# Approximate values from a learned model for real and hypothetical materials (not simulated directly)

Formula & Space group & System & Theory & Ionization energy [eV] \\
\hline
Ba2Co2ClF7(201) & P21/m, No. 11 & from the bulk band edges & ML-DFT-HSE06 & 6.80 \\
SrFe4O7(21-30) & P63/m, No. 176 & from the bulk band edges & ML-r2SCAN+U & 5.74 \\
GdAgOS(001) & P4/nmm, No. 129 & from the bulk band edges & ML-DFT-r2SCAN & 5.20 \\
Bi2I7 & P21/m & (011) surface, from the bulk band edges & ML-DFT-HSE06 & 6.78 \\
Na6CoSe4(11-20) & P63mc, No. 186 & from the bulk band edges & ML-DFT-HSE06 & 4.06 \\
La4O4S3(211) & Amm2, No. 38 & from the bulk band edges & ML-DFT-HSE06 & 5.38 \\
C2H2K2N8O5(010) & Pnna, No. 52 & from the bulk band edges & ML-r2SCAN+rVV10 & 6.06 \\
SrSiAs2(110) & I-42d, No. 122 & from the bulk band edges & ML-DFT-r2SCAN & 3.80 \\